Surrogate-model predictions for possibly hypothetical materials (not first-principles results).

compound & functional & remark & separation energy per unit area [J/m2] \\
\hline
CuC₂Se₂O₆F₆ in bilayer form & ML-r2SCAN+rVV10 & this method failed a lab check & 0.20 \\